{"compound": "Y5Mg4Au", "space_group": "P4/mmm", "method": "ML-r²SCAN", "rms Fermi velocity [×10⁵ m/s]": 3.61}
{"compound": "Zr8ZnN4", "space_group": "No. 87", "method": "ML-r²SCAN", "rms Fermi velocity [×10⁵ m/s]": 2.69}
{"compound": "Mg2Zn2SiGeSb6Se8", "space_group": "P-4m2", "method": "ML-r²SCAN", "rms Fermi velocity [×10⁵ m/s]": 3.83}
{"compound": "Au4Mg6Ba", "space_group": "No. 187", "method": "ML-r²SCAN", "rms Fermi velocity [×10⁵ m/s]": 6.05}
{"compound": "Th3LaC4", "space_group": "No. 8", "method": "ML-r²SCAN", "rms Fermi velocity [×10⁵ m/s]": 3.12}
{"compound": "BaPtP2", "space_group": "P2/m", "method": "ML-r²SCAN", "rms Fermi velocity [×10⁵ m/s]": 5.34}
{"compound": "CuYbSb2", "space_group": "No. 63", "method": "ML-r2SCAN+rVV10", "rms Fermi velocity [×10⁵ m/s]": 5.15}
{"compound": "Ca4In2SbPd2S", "space_group": "Immm", "method": "ML-r2SCAN+rVV10", "rms Fermi velocity [×10⁵ m/s]": 5.48}
{"compound": "GaMn8", "space_group": "I4/mmm", "method": "ML-r²SCAN", "rms Fermi velocity [×10⁵ m/s]": 3.34}
{"compound": "Pt4Te", "space_group": "Fdd2", "method": "ML-r²SCAN", "rms Fermi velocity [×10⁵ m/s]": 3.04}
{"compound": "Au2MnZr", "space_group": "No. 129", "method": "ML-r²SCAN", "rms Fermi velocity [×10⁵ m/s]": 4.48}
{"compound": "Y2Ni4InGa3", "space_group": "P-4m2", "method": "ML-r²SCAN", "rms Fermi velocity [×10⁵ m/s]": 4.53}
{"compound": "Cu3PdTi2", "space_group": "No. 15", "method": "ML-r²SCAN", "rms Fermi velocity [×10⁵ m/s]": 2.48}
{"compound": "Ir5Nb", "space_group": "No. 65", "method": "ML-r²SCAN", "rms Fermi velocity [×10⁵ m/s]": 5.40}
{"compound": "MgCr6P4", "space_group": "P-6m2", "method": "ML-r²SCAN", "rms Fermi velocity [×10⁵ m/s]": 1.84}
{"compound": "PtZn3Bi2", "space_group": "No. 69", "method": "ML-r²SCAN", "rms Fermi velocity [×10⁵ m/s]": 6.97}